1. AsGeInS (space group P3m1): ML-HSE high-frequency dielectric constant 8.8
2. PoO2 (space group Ima2): ML-r²SCAN high-frequency dielectric constant 6.03
3. AgCo3Ge2Hf2O10 (space group P-1): ML-r²SCAN high-frequency dielectric constant 4.80
4. Bi6Cd2In4S17 (space group R-3m): ML-r²SCAN and r²SCAN+rVV10 high-frequency dielectric constant 9.3
5. F48Ga7PdRh8 (space group R-3): ML-HSE high-frequency dielectric constant 3.00
6. Ga15Mn12MoO37 (space group Cmc21): ML-HSE high-frequency dielectric constant 3.71
7. CIN (space group P4/nmm): ML-HSE high-frequency dielectric constant 3.41
8. HgF2·H2O (space group P21/c): ML-r²SCAN electronic dielectric permittivity ε_el (r2SCAN meta-GGA) 2.98